Crystal; Space group; Functional; Remark; Maximum zone-center phonon frequency (no LO-TO splitting) [1/cm]
C8H10FeN4O6S2; #2; ML-r2SCAN+rVV10; without LO-TO splitting; 3512
MoIr; #51; ML-DFT (r2SCAN); without LO-TO splitting; 220
RbSi2P3; #15; ML-DFT (r2SCAN); without LO-TO splitting; 553
RbCoF5; #15; ML-r2SCAN+U; without LO-TO splitting; 664
FrCa5P8; #14; ML-r2SCAN+rVV10; without LO-TO splitting; 465
ErV3O9; #15; ML-DFT (r2SCAN); without LO-TO splitting; 1032
Na3NO4; #31; ML-DFT (r2SCAN); without LO-TO splitting; 1159
HfMnAl2S12; #110; ML-r2SCAN+rVV10; without LO-TO splitting; 549
RaAgP; #194; ML-r2SCAN+rVV10; without LO-TO splitting; 210
RbAgNb4P2S20; #1; ML-HSEsol; without LO-TO splitting; 621
SrMnO3; P63/mmc; ML-r2SCAN+U; without LO-TO splitting; 785
Sm3Re2O9; P-1; ML-DFT (r2SCAN); without LO-TO splitting; 800
Ca3HoRhO6; #167; ML-DFT (r2SCAN); without LO-TO splitting; 626
Li10N3Cl; #187; ML-DFT (r2SCAN); without LO-TO splitting; 726
Sc8BrP7; #225; ML-DFT (r2SCAN); without LO-TO splitting; 359
RbSb2S4; P-1; ML-r2SCAN+rVV10; without LO-TO splitting; 402
MgAs2S4; #1; ML-r2SCAN+rVV10; without LO-TO splitting; 403
Cr9O10; #198; ML-r2SCAN+U; without LO-TO splitting; 661
VAsO4; #198; ML-B3LYP; without LO-TO splitting; 1059
Cd2Si2NiSn2O11; #15; ML-r2SCAN+U; without LO-TO splitting; 973
ordered CdTe0.75S0.25; #31; ML-r2SCAN+rVV10; without LO-TO splitting; 263
Hf2TiS6; #137; ML-hybrid DFT (HSE06); without LO-TO splitting; 378
Tl2SnF6; P-3m1; ML-DFT (r2SCAN); without LO-TO splitting; 556
Sn3Au12S25; #13; ML-DFT (r2SCAN); without LO-TO splitting; 436